Estimates from a network trained on simulations:

InSn<sub>6</sub>Sb (Amm2) by ML-r²SCAN → formation energy with spin-orbit coupling 0.08 eV/atom